Estimates, from a fitted model

Columns: ML-estimated band-gap energy [eV]; ML-estimated Debye temperature [K]; ML-estimated enthalpy of formation [eV/atom]
NaAg5(PS4)2 is 2.51, 208, -0.41
Eu0.05Sr0.95Mn2Sb2 is 0.66, 231, -0.58
KPr3Al3PO12 is 5.78, 493, -3.44
Rb4Si(PSe3)4 is 2.22, 144, -0.71
TlHg3As2Cl2.8I0.2 is 1.87, 136, -0.53
titanium bismuth sulfide (TiBi25S39) is 1.23, 191, -0.36
Zn0.85Mn0.15Te is 2.28, 205, -0.57
Na0.98Li0.02Ge3P3 is 2.07, 283, -0.25
SrTiMoWO9 is 2.91, 342, -2.60
TlSb2I3O13 is 3.56, 231, -0.80
Na0.2Li0.8CNO is 5.54, 388, -1.09
K2La2SiS6 is 3.53, 241, -1.89
Cs0.2Rb0.8Br is 6.77, 134, -2.04
Zr2AgP3O12 is 5.32, 465, -2.82
TbSBr is 3.38, 195, -2.30
Pr2Zn2SiO7 is 4.59, 432, -3.02
nickel lanthanum oxide (Ni0.97La0.03O) is 3.69, 584, -1.32
Cs2Bi0.49AgSb0.51Br6 (#225) is 2.13, 138, -1.24
TiNi0.94Ca0.06W0.028O3 is 2.42, 612, -2.52
cobalt iodide (Co15I26) is 2.89, 127, -0.31
potassium palladium copper bromide (KPdCuBr5) is 1.45, 131, -0.85
Cr1.96Se2.4S0.6 is 0.78, 293, -0.75
Ag2P2PdS0.7O6.3 is 2.28, 229, -1.59
NdZnTeO is 2.20, 228, -2.09